Learned estimates of DFT results for possibly hypothetical materials

* Ag3GdTe4 (space group Pmn21, no. 31): ML-r2SCAN+rVV10 bulk modulus under hydrostatic loading 45 GPa
* AgInTiS3 (space group Cmcm, no. 63): ML-r2SCAN bulk modulus under hydrostatic loading 53 GPa
* Al2MnNi4As3 (space group P-4m2): ML-r2SCAN bulk modulus under hydrostatic loading 130 GPa
* Bi2Te3 (space group R-3m): ML-r2SCAN+rVV10 bulk modulus under hydrostatic loading 28 GPa
* YZn17Al (space group R3m, no. 160): ML-r2SCAN bulk modulus under hydrostatic loading 93 GPa
* O (oxygen) (space group Fd-3m, no. 227): ML-r2SCAN bulk modulus under hydrostatic loading 46 GPa
* Mg7AlIn4Rh (space group I212121, no. 24): ML-r2SCAN bulk modulus under hydrostatic loading 53 GPa
* TiPd2Zn3 (space group P4mm): ML-r2SCAN bulk modulus under hydrostatic loading 140 GPa
* LaAlSn (space group P-6m2, no. 187): ML-r2SCAN bulk modulus under hydrostatic loading 64 GPa
* Mg2AgGa (space group P21/m): ML-r2SCAN bulk modulus under hydrostatic loading 57 GPa
* ordered Sr0.5Ca0.5RuO4 (space group R-3, no. 148): ML-r2SCAN bulk modulus under hydrostatic loading 45 GPa
* Cr2Mn3C2 (space group C2/c, no. 15): ML-r2SCAN bulk modulus under hydrostatic loading 132 GPa
* ordered Ca3As0.5P1.5 (space group P-31m, no. 162): ML-r2SCAN+rVV10 bulk modulus under hydrostatic loading 40 GPa
* Sr2Ir3PtP4 (space group P-4m2, no. 115): ML-r2SCAN bulk modulus under hydrostatic loading 152 GPa
* BiSrO3 (space group R3, no. 146): ML-r2SCAN+U bulk modulus under hydrostatic loading 86 GPa
* Ca5Ir3S12 (space group P-62m, no. 189): ML-r2SCAN bulk modulus under hydrostatic loading 67 GPa